Throughout this document, values are a machine-learned model's estimates of what the named functional would produce, not calculations or measurements. Some random noise has been added.

For the neutral complex binding energy for a complex of the Si_Mo substitutional defect and a single Sc adatom at nearest-neighbour separation in 1L molybdenum ditelluride, the ML-DFT-HSE06 value is about 3.1 eV.
Applied to the H_i-Cr_Ga associate in gallium nitride, ML-DFT-HSE06 gives the pair binding energy (neutral defects, > 0 is attractive) as 1.0 eV.
The ML-DFT-HSE06 number for the binding energy (positive if they attract) (between neutral defects) of C-site F complexed with Si-site Mg (FC–MgSi) in zinc-blende SiC is 4.60 eV.
The short answer is that the ML-DFT-HSE06 binding energy (separated minus paired, all defects neutral) for the Si-on-Se substitution paired with Hf substituting for W at nearest-neighbour distance in 1L tungsten diselenide is about 0.2 eV.
Estimated binding energy (positive if they attract) (between neutral defects) for a pair made of platinum on the yttrium site and sulfur in an interstitial position in C-type Y2O3 (ML-DFT-HSE06): about 1.5 eV.
In ML-DFT-HSE06, the binding energy (positive if they attract) (between neutral defects) associated with the complex formed by the Cr interstitial and the S interstitial in monoclinic gallium oxide is about 3.5 eV.
Next is a complex of interstitial N and O-site Sb in monoclinic zirconia, where ML-DFT-HSE06 puts the binding energy (positive if they attract) (between neutral defects) at about 2.64 eV.
For the Zr(i)–Cl(i) center in AlN, the pair binding energy (neutral defects, isolated defects minus complex) at the ML-DFT-HSE06 level of theory is 4.6 eV.
Next is a defect pair of the silver interstitial and the ruthenium interstitial in AlAs, where ML-DFT-HSE06 puts the complex binding energy for neutral pair from neutral constituents (positive means attraction) at 0.8 eV.
